Machine-learning estimates, not calculations

Within ML-r2SCAN+rVV10, the cuprous oxide (111)/nickel chloride (0001) interface is found to have a work of separation of 0.31 J/m².
Pnma Ir3Si4(100) on Cmc21 Ge2ON2(110) was studied in ML-r2SCAN+rVV10 (remark: this method failed a lab check: work of separation), where its work of separation equals 2.35 J/m².
Within ML-r2SCAN+rVV10, R-3m MoB2(10-14) on Fm-3m Li3Sb(111) (remark: this method failed a lab check: work of separation) is found to have a work of separation of 1.53 J/m².
Within ML-r2SCAN+rVV10, the niobium diboride (10-11)/gold(100) interface is found to have a work of separation of 2.64 J/m².
Within ML-r2SCAN+rVV10, Pnma Ir2Si(001) on P63/mmc K3Sb(0001) (remark: this method failed a lab check: work of separation) is found to have a work of separation of 1.23 J/m².
P63/mmc Os(0001) on Pm-3m Ni3Si(111) was studied in ML-r2SCAN+rVV10, where its work of separation equals 5.07 J/m².
silver(001)/titanium monosilicide (210) (FeB structure) was studied in ML-r2SCAN+rVV10 (remark: this method has passed no lab check, and failed one on pairs that react), where its work of separation equals 2.12 J/m².
the TiGa<sub>3</sub>(112)/ruthenium(10-11) interface was studied in ML-r2SCAN+rVV10, where its work of separation equals 4.74 J/m².
Amm2 KNbO3(010) on R-3c InF3(01-12) was studied in ML-r2SCAN+rVV10, where its work of separation equals 1.67 J/m².
Within ML-r2SCAN+rVV10, Pnma SrZrO3(010) on I-42d CdSnP2(100) is found to have a work of separation of 0.7 J/m².
the Ti<sub>3</sub>AlC(100)/δ-NbN(100) interface was studied in ML-r2SCAN+rVV10, where its work of separation equals 2.88 J/m².
the tetragonal barium titanate (110)/NaInS<sub>2</sub>(10-14) interface was studied in ML-r2SCAN+rVV10, where its work of separation equals 0.66 J/m².
the bcc tungsten(100)/beryllium selenide (100) interface was studied in ML-r2SCAN+rVV10 (remark: this method failed a lab check: work of separation), where its work of separation equals 2.71 J/m².
P63/mcm Ti5Si3(10-11) on Cmcm YGe3(010) was studied in ML-r2SCAN+rVV10, where its work of separation equals 3.37 J/m².
Within ML-r2SCAN+rVV10, the K<sub>2</sub>HgO<sub>2</sub>(001)/hexagonal gallium nitride (11-20) interface is found to have a work of separation of 0.76 J/m².
the platinum manganese (001)/SrHg(100) interface was studied in ML-r2SCAN+rVV10, where its work of separation equals 2.61 J/m².
Ru(0001) on N-ended Ta2N(11−21) (ε-Fe2N structure) was studied in ML-r2SCAN+rVV10 (remark: this method has passed no lab check, and failed one on pairs that react), where its work of separation equals 3.67 J/m².
Within ML-r2SCAN+rVV10, the copper germanium selenide (010)/silver tetrafluoroaurate (110) interface is found to have a work of separation of 0.72 J/m².
Within ML-r2SCAN+rVV10, the Ga<sub>7</sub>Te<sub>10</sub>(01-12)/rhombohedral copper aluminum oxide (11-20) interface is found to have a work of separation of 0.64 J/m².
Within ML-r2SCAN+rVV10, Pm-3m NiAl(110) on C2/m Ti8Se3(20-1) is found to have a work of separation of 3.42 J/m².
Within ML-r2SCAN+rVV10, the hafnium diboride (10-11)/Ta<sub>2</sub>GaC(0001) interface is found to have a work of separation of 4.74 J/m².
Ta(110) on B-ended Mo2B(001) (CuAl2 structure) was studied in ML-r2SCAN+rVV10 (remark: this method has passed no lab check, and failed one on pairs that react), where its work of separation equals 5.58 J/m².
Within ML-r2SCAN+rVV10, the hexagonal gallium nitride (10-10)/BaMg<sub>2</sub>P<sub>2</sub>(10-11) interface is found to have a work of separation of 1.06 J/m².
Within ML-r2SCAN+rVV10, the palladium monotelluride (10-10)/Ti<sub>9</sub>Se<sub>2</sub>(010) interface is found to have a work of separation of 1.75 J/m².